# Surrogate-model predictions for possibly hypothetical materials (not calculations)

1. amorphous Fe32N30Hf38: ML-DFT (r2SCAN) (remark: a learned potential made the glass) density (d) 11.2 g cm⁻³
2. triclinic MnSi2O6 (P-1, no. 2): ML-hybrid DFT (HSE06) electronic contribution to the dielectric constant 3.3